Surrogate-model predictions

Task: estimate the ML-predicted r2SCAN+rVV10 result for a film of AgMg (110) on W-ended W2B (001) (remark: this method has passed no lab check, and failed one on pairs that react).
Answer: separation work 3.25 J/m²